ML-HSE06 with spin-orbit coupling predicts that BaMg2Ag6Te4S2 in P21/m has an estimated bandgap of 1.0 eV.

ML-HSE06+D3 predicts that Cs2ZnGeTe2Se2 in P-42_1m has an estimated bandgap of 1.8 eV.

ML-HSE gives Na4Mg2Sn6B9N9Se10S6 in P-6m2 an estimated bandgap of 1.3 eV.

ML-DD-RSH-CAM with spin-orbit coupling gives KSbS2 in C2/c an estimated bandgap of 2.6 eV.

ML-HSE predicts that RbLiTe6As2S6 in Pmn2_1 has an estimated bandgap of 1.3 eV.

ML-DD-RSH-CAM with spin-orbit coupling gives Mg2SiSe4 in I-42m an estimated bandgap of 4.4 eV.

ML-HSE gives SrLaGaSiN4 in P2_1 an estimated bandgap of 3.5 eV.

ML-HSE gives Rb2CaNiF6 in Fm-3m an estimated bandgap of 6.8 eV.

ML-G0W0 with spin-orbit coupling gives BeSnAs2 in Pna2_1 an estimated bandgap of 1.3 eV.

ML-HSE06 with spin-orbit coupling gives CdY2O4 in R-3 an estimated bandgap of 4.2 eV.

ML-HSE predicts that CaTa2V2O11 in R-3m has an estimated bandgap of 4.0 eV.

ML-HSE predicts that PtVS4 in C2/m has an estimated bandgap of 0.5 eV.

ML-HSE predicts that AlTaO3 in R-3 has an estimated bandgap of 1.2 eV.

ML-HSE predicts that NbO in Pnma has an estimated bandgap of 0.0 eV.

ML-HSE predicts that Cu2GeSe2S in Imm2 has an estimated bandgap of 0.5 eV.

ML-HSE gives Ca2MnGaPW4O19 in Cm an estimated bandgap of 3.3 eV.

ML-HSE gives Tl2MnS3 in P-1 an estimated bandgap of 1.1 eV.

ML-HSE gives HFePaO5 in C2 an estimated bandgap of 2.6 eV.

ML-HSE predicts that Na4Np3VS8 in R-3m has an estimated bandgap of 0.5 eV.

ML-HSE gives GaNbS2 in P-6m2 an estimated bandgap of 0.0 eV.

ML-HSE gives C12H10LaO6 in P21 an estimated bandgap of 4.5 eV.

ML-HSE gives Cs2Ca6SiSnAs2 in I222 an estimated bandgap of 1.4 eV.

ML-HSE predicts that TiCo2Ni6Pt3S12 in C2 has an estimated bandgap of 0.2 eV.

ML-HSE gives ZrCO4 in C2 an estimated bandgap of 5.1 eV.